According to ML-DFT (r2SCAN), zirconium germanide (Zr5Ge4) in Pnma has a F_vib(600 K) of -145 meV atom⁻¹.

According to ML-DFT (r2SCAN), the Cu-Pd-In compound CuPd12In3 in P4/mmm has a ρλ along the worst axis of 15.3 ×10⁻¹⁶ Ω m².

According to ML-DFT (r2SCAN), LaCe3Co4Cl2 in R-3m has a magnetic energy difference ΔE = E_other − EFM (lowest-energy other order) of 1 meV per magnetic atom.

According to ML-DFT (r2SCAN), Ca10O24SSb6 in P-3 has an in-plane (ab) hole effective mass of 10.3 m_e.

According to ML-r2SCAN+rVV10, silver tantalum vanadium selenide (Ag6TaVSe8) in P-4m2 (calculated at 300 K) has a percentage of lattice thermal conductivity from wave-like tunnelling of 7.8.

According to ML-DFT (r2SCAN), As2HfS2Zr in Imm2 has a width of the energy range where the principal components of Re ε differ in sign of 0.353 eV.

At the ML-DFT (r2SCAN) level, GeNaP in P63mc shows a maximum d33 over all directions of 5.1 pC/N.

According to ML-DFT (r2SCAN), Hf2Ni2Sb in Cmmm has a mass per unit volume of 11.4 g/cc.